Rough figures, taken from calculations and perturbed at random

Task: estimate the approximate HSE06 result for substitutional F on the O sublattice next to Zr on the Hf site in monoclinic HfO2 in P21/c.
Answer: (0/-1) level measured from the valence band maximum 5.08 eV

Task: estimate the approximate HSE06 result for Ge replacing an Al atom next to Ti on the Al site in α-Al2O3 (remark: some electrons of Ge_Al–Ti_Al(-3) may be the host's own).
Answer: (-2/-3) level measured from the valence band maximum 7.61 eV

Q: What does approximate HSE06 give for Ga occupying one Zr site and the Si-on-Zr substitution side by side in monoclinic ZrO2 in P21/c (remark: the host may rearrange around Ga_Zr–Si_Zr(+1); the host may rearrange around Ga_Zr–Si_Zr(+2))?
A: The E(+2/+1) − E_VBM is 0.68 eV.

Task: estimate the approximate HSE06 result for boron in place of one aluminum atom paired with the nitrogen vacancy in wurtzite AlN in P63mc (remark: B_Al–v_N can rearrange into a lower defect).
Answer: ε(0/-1) referenced to the valence band edge 4.77 eV

Q: What does approximate HSE06 give for carbon on the oxygen site in HfZrO4 in Pc (an ordered alloy) (remark: the host may rearrange around C_O(+4))?
A: The +4/+3 level, VBM-referenced is 2.99 eV.

Q: What does approximate HSE06 give for C at a site normally held by O and substitutional In on the Ga site on neighbouring sites in monoclinic Ga2O3?
A: The transition level above valence band (0/-1) is 3.59 eV.

Q: What does approximate HSE06 give for Hf substituting for Si paired with S on the O site in quartz (SiO2) in P3221 (remark: some electrons of Hf_Si–S_O(-2) may be the host's own; the host may rearrange around Hf_Si–S_O(-2))?
A: The transition level for 0/-2 relative to the VBM is 7.28 eV.

Q: What does approximate HSE06 give for substitutional N on the C sublattice paired with a P_C substitution in 4H-SiC?
A: The +2/+1 charge-state transition energy above the VBM is 2.34 eV.